ML-DFT (r2SCAN) predicts that In4PtSc5 in P4/mmm has a plasma energy ħω_p of 3.61 eV.
an ML model of the study of a defect (r2SCAN, against HSE06's band edges) gives Si on Zr's site in ZrSiO4 in Cmcm (remark: further charges may be stable) a defect formation energy for a midgap Fermi level, minimized over the allowed atomic chemical potentials of 2.31 eV.
ML-hybrid DFT (HSE06) gives Mo3Se2Si2 in P1 a predicted band-gap energy of 0.00 eV.
ML-r2SCAN+rVV10 predicts that the (103) surface of SiTeS in I212121 has a surface formation energy of 0.59 J/m2.
ML-r2SCAN+rVV10 gives EuTiO3Br in C2/m a bulk modulus B0 of 78 GPa.
ML-HSE06, on the structure from r2SCAN gives O26Ti6Zr7 in P-42_1m a high-frequency dielectric constant (HSE06) of 5.22.
ML-DFT (r2SCAN) predicts that CLa2Sb2Y2(1 0 1) in I4/mmm has a vacuum work function of 2.63 eV.
ML-r2SCAN+rVV10 predicts that CoMoTe4 in P3m1 has a modulus of rigidity of 23.3 GPa.
ML-DFT (r2SCAN) predicts that Ru2V3W in P4/mmm has a formation enthalpy of -0.26 eV/atom.
ML-r2SCAN+rVV10 with HSE06 band edges predicts that Cd(0001) on Zr-ended SrZrO3(101) (orthorhombic perovskite structure) has an n-type SBH of 1.85 eV.
ML-DFT (r2SCAN) predicts that Cu31Mn4Nb in P3m1 has a formation enthalpy of 0.03 eV/atom.
ML-r2SCAN+rVV10 gives Nb3O8V in P-6m2 a modulus of rigidity of 71 GPa.